Learned estimates of DFT results for known or invented materials (not calculations).

When a-TiSrOx (Ti:Sr = 82:18) is calculated with ML-r2SCAN+rVV10 (remark: a learned potential made the glass), the per-atom formation energy is -3.36 eV per atom. When amorphous Ta68Bi22Ti10 oxide is calculated with ML-r2SCAN+rVV10 (remark: a learned potential made the glass), the per-atom formation energy is -2.79 eV per atom. We ran ML-r2SCAN+rVV10 on amorphous In53Zn33Sn14 oxide (remark: a learned potential made the glass) and found that its per-atom formation energy is -1.71 eV per atom. We ran ML-r2SCAN+rVV10 on a-As–Te–Se (23 at.% As, 44 at.% Te and 33 at.% Se) (remark: a learned potential made the glass) and found that its per-atom formation energy is 0.07 eV per atom. When a-Ge–Te–S (40 at.% Ge, 7 at.% Te and 53 at.% S) is calculated with ML-r2SCAN+rVV10 (remark: a learned potential made the glass), the per-atom formation energy is -0.20 eV per atom. We ran ML-r2SCAN+rVV10 on amorphous Hf65Nb28Zr7 oxide (remark: a learned potential made the glass) and found that its per-atom formation energy is -3.46 eV per atom. We ran ML-r2SCAN+rVV10 on a-V–In–Se (34 at.% V, 8 at.% In and 58 at.% Se) (remark: a learned potential made the glass) and found that its per-atom formation energy is -0.67 eV per atom. When a-Al-Si-Ti-O-N (cation ratio Al:Si:Ti = 48:36:16, N/(N+O) = 0.4) is calculated with ML-r2SCAN+rVV10 (remark: a learned potential made the glass), the per-atom formation energy is -2.33 eV per atom. When a-Al-Hf-Zr-O-N (cation ratio Al:Hf:Zr = 36:35:29, N/(N+O) = 0.08) is calculated with ML-r2SCAN+rVV10 (remark: a learned potential made the glass), the per-atom formation energy is -3.36 eV per atom. We ran ML-r2SCAN+rVV10 on a-GeAlLaCaOx (Ge:Al:La:Ca = 44:26:17:13) (remark: a learned potential made the glass) and found that its per-atom formation energy is -2.66 eV per atom. We ran ML-r2SCAN+rVV10 on a-Ge–Sb–S (32 at.% Ge, 34 at.% Sb and 34 at.% S) (remark: a learned potential made the glass) and found that its per-atom formation energy is -0.05 eV per atom. We ran ML-r2SCAN+rVV10 on a-Zn-In-Sn-O (cation ratio Zn:In:Sn = 73:17:10) (remark: a learned potential made the glass) and found that its per-atom formation energy is -1.62 eV per atom. When a-TeNbTiOx (Te:Nb:Ti = 84:11:5) is calculated with ML-r2SCAN+rVV10 (remark: a learned potential made the glass), the per-atom formation energy is -1.40 eV per atom. When a-As–Sb–Te (7 at.% As, 37 at.% Sb and 56 at.% Te) is calculated with ML-r2SCAN+rVV10 (remark: a learned potential made the glass), the per-atom formation energy is 0.03 eV per atom. We ran ML-r2SCAN+rVV10 on a-As–Sb–Se (38 at.% As, 35 at.% Sb and 27 at.% Se) (remark: a learned potential made the glass) and found that its per-atom formation energy is 0.01 eV per atom. When a-Si-Al-B-Ca-O-N (cation ratio Si:Al:B:Ca = 51:23:16:10, N/(N+O) = 0.52) is calculated with ML-r2SCAN+rVV10 (remark: a learned potential made the glass), the per-atom formation energy is -1.98 eV per atom. When a-NbCaBPOx (Nb:Ca:B:P = 42:37:12:9) is calculated with ML-r2SCAN+rVV10 (remark: a learned potential made the glass), the per-atom formation energy is -3.00 eV per atom. When a-NbBiBSnOx (Nb:Bi:B:Sn = 52:20:17:11) is calculated with ML-r2SCAN+rVV10 (remark: a learned potential made the glass), the per-atom formation energy is -2.45 eV per atom. We ran ML-r2SCAN+rVV10 on amorphous Te94P6 oxynitride with 71% N (remark: a learned potential made the glass) and found that its per-atom formation energy is -0.30 eV per atom. When a-ZnGaSnOx (Zn:Ga:Sn = 72:14:14) is calculated with ML-r2SCAN+rVV10 (remark: a learned potential made the glass), the per-atom formation energy is -1.66 eV per atom. When a-TaAlHfOx (Ta:Al:Hf = 60:29:11) is calculated with ML-r2SCAN+rVV10 (remark: a learned potential made the glass), the per-atom formation energy is -3.14 eV per atom. We ran ML-r2SCAN+rVV10 on a-Hf–Ag–Te–Se (47 at.% Hf, 13 at.% Ag, 27 at.% Te and 13 at.% Se) (remark: a learned potential made the glass) and found that its per-atom formation energy is -0.55 eV per atom. We ran ML-DFT (r2SCAN) on amorphous Hf78Ca22 (remark: a learned potential made the glass) and found that its per-atom formation energy is 0.25 eV per atom. We ran ML-r2SCAN+rVV10 on a-HfSiTiLiOx (Hf:Si:Ti:Li = 72:17:7:4) (remark: a learned potential made the glass) and found that its per-atom formation energy is -3.53 eV per atom. We ran ML-r2SCAN+rVV10 on a-Ge–As–Se (36 at.% Ge, 19 at.% As and 45 at.% Se) (remark: a learned potential made the glass) and found that its per-atom formation energy is -0.09 eV per atom. When a-InGeWOx (In:Ge:W = 59:26:15) is calculated with ML-r2SCAN+rVV10 (remark: a learned potential made the glass), the per-atom formation energy is -1.87 eV per atom. We ran ML-r2SCAN+rVV10 on a-SnInWOx (Sn:In:W = 70:23:7) (remark: a learned potential made the glass) and found that its per-atom formation energy is -1.79 eV per atom. When a-SiAlMgOx (Si:Al:Mg = 64:25:11) is calculated with ML-r2SCAN+rVV10 (remark: a learned potential made the glass), the per-atom formation energy is -3.01 eV per atom. We ran ML-r2SCAN+rVV10 on amorphous Hf36Si36Zr28 oxynitride with 50% N (remark: a learned potential made the glass) and found that its per-atom formation energy is -2.41 eV per atom. We ran ML-r2SCAN+rVV10 on amorphous Ti56Si29Ni15 oxide (remark: a learned potential made the glass) and found that its per-atom formation energy is -3.01 eV per atom. We ran ML-r2SCAN+rVV10 on a-Si–S (14 at.% Si and 86 at.% S) (remark: a learned potential made the glass) and found that its per-atom formation energy is -0.21 eV per atom. We ran ML-r2SCAN+rVV10 on a-BNaSiOx (B:Na:Si = 52:27:21) (remark: a learned potential made the glass) and found that its per-atom formation energy is -2.59 eV per atom.